crystal; space group; case; theory; result
tetragonal niobium nitride Nb₈N; P4₂/mnm, No. 136; -; ML-r²SCAN; volume-specific absorption cross-section σ_abs/V of a small sphere in H₂O (400–700 nm) 11.9 μm²/μm³
tetragonal cobalt palladium fluoride CoPdF₄; I4/mcm, No. 140; T/K = 300; ML-r²SCAN; phonon thermal conductivity parallel to c 6.2 W/mK